{"compound": "61.3La2O3·38.7ZnO glass", "method": "ML-r2SCAN+rVV10", "remark": "a learned potential made the glass", "dens. [g/cm3]": 6.2}
{"compound": "Ge13Sb20S67 glass", "method": "ML-r2SCAN+rVV10", "remark": "a learned potential made the glass", "dens. [g/cm3]": 3.3}
{"compound": "58.7Al2O3·41.3TiO2 glass", "method": "ML-r2SCAN+rVV10", "remark": "a learned potential made the glass", "dens. [g/cm3]": 3.4}
{"compound": "Zr69Ni31 glass", "method": "ML-r2SCAN", "remark": "a learned potential made the glass", "dens. [g/cm3]": 7.1}
{"compound": "amorphous Ca61In25Al10Zn4 oxide", "method": "ML-r2SCAN+rVV10", "remark": "a learned potential made the glass", "dens. [g/cm3]": 4.1}
{"compound": "amorphous Ga29Ge32As21Se18", "method": "ML-r2SCAN+rVV10", "remark": "a learned potential made the glass", "dens. [g/cm3]": 5.1}
{"compound": "Ge5As14Se81 glass", "method": "ML-r2SCAN+rVV10", "remark": "a learned potential made the glass", "dens. [g/cm3]": 4.3}
{"compound": "79.5ZrO2·20.5Ta2O5 glass", "method": "ML-r2SCAN+rVV10", "remark": "a learned potential made the glass", "dens. [g/cm3]": 6.5}
{"compound": "amorphous Nb oxynitride with 37% N", "method": "ML-r2SCAN+rVV10", "remark": "a learned potential made the glass", "dens. [g/cm3]": 4.9}
{"compound": "Fe54Co15Ta11B20 glass", "method": "ML-r2SCAN", "remark": "a learned potential made the glass", "dens. [g/cm3]": 9.2}
{"compound": "Ti46Se54 glass", "method": "ML-r2SCAN+rVV10", "remark": "a learned potential made the glass", "dens. [g/cm3]": 4.7}
{"compound": "amorphous Ti54Fe46 oxide", "method": "ML-r2SCAN+rVV10", "remark": "a learned potential made the glass", "dens. [g/cm3]": 4.4}
{"compound": "amorphous Zn41Sn24Ga19In16 oxide", "method": "ML-r2SCAN+rVV10", "remark": "a learned potential made the glass", "dens. [g/cm3]": 6.1}
{"compound": "Cr50Co30P20 glass", "method": "ML-r2SCAN", "remark": "a learned potential made the glass", "dens. [g/cm3]": 6.9}
{"compound": "46Ta2O5·15.3Nb2O5·27.4PbO·11.3SiO2 glass", "method": "ML-r2SCAN+rVV10", "remark": "a learned potential made the glass", "dens. [g/cm3]": 6.7}
{"compound": "As52Te48 glass", "method": "ML-r2SCAN+rVV10", "remark": "a learned potential made the glass", "dens. [g/cm3]": 5.3}
{"compound": "amorphous In54Ge37W9 oxide", "method": "ML-r2SCAN+rVV10", "remark": "a learned potential made the glass", "dens. [g/cm3]": 6.0}
{"compound": "amorphous Fe62Si10B7Ta21", "method": "ML-r2SCAN", "remark": "a learned potential made the glass", "dens. [g/cm3]": 10.0}
{"compound": "As21Sb20Te26Se33 glass", "method": "ML-r2SCAN+rVV10", "remark": "a learned potential made the glass", "dens. [g/cm3]": 5.2}
{"compound": "48HfO2·29SrO·23SiO2 glass", "method": "ML-r2SCAN+rVV10", "remark": "a learned potential made the glass", "dens. [g/cm3]": 6.3}
{"compound": "amorphous S80In8Hf8Ga4 oxide", "method": "ML-r2SCAN+rVV10", "remark": "a learned potential made the glass", "dens. [g/cm3]": 3.4}
{"compound": "amorphous Si79Al16Ni5 oxide", "method": "ML-r2SCAN+rVV10", "remark": "a learned potential made the glass", "dens. [g/cm3]": 2.3}
{"compound": "Co79Ti3B18 glass", "method": "ML-r2SCAN", "remark": "a learned potential made the glass", "dens. [g/cm3]": 8.3}
{"compound": "Ge30As24Se46 glass", "method": "ML-r2SCAN+rVV10", "remark": "a learned potential made the glass", "dens. [g/cm3]": 4.5}
{"compound": "amorphous W77Al23 oxide", "method": "ML-r2SCAN+rVV10", "remark": "a learned potential made the glass", "dens. [g/cm3]": 5.0}
{"compound": "73.4TiO2·20.2HfO2·6.4Y2O3 glass", "method": "ML-r2SCAN+rVV10", "remark": "a learned potential made the glass", "dens. [g/cm3]": 5.3}
{"compound": "amorphous In86Si14 oxide", "method": "ML-r2SCAN+rVV10", "remark": "a learned potential made the glass", "dens. [g/cm3]": 6.3}
{"compound": "amorphous Si78Zr22 oxynitride with 7% N", "method": "ML-r2SCAN+rVV10", "remark": "a learned potential made the glass", "dens. [g/cm3]": 2.9}
{"compound": "Zr12Se88 glass", "method": "ML-r2SCAN+rVV10", "remark": "a learned potential made the glass", "dens. [g/cm3]": 4.4}
{"compound": "amorphous Co68Sr11Sn14B7", "method": "ML-r2SCAN", "remark": "a learned potential made the glass", "dens. [g/cm3]": 7.2}
{"compound": "amorphous Ge51Si13Se36", "method": "ML-r2SCAN+rVV10", "remark": "a learned potential made the glass", "dens. [g/cm3]": 4.5}
{"compound": "amorphous Al46Ni27Hf27 oxide", "method": "ML-r2SCAN+rVV10", "remark": "a learned potential made the glass", "dens. [g/cm3]": 6.0}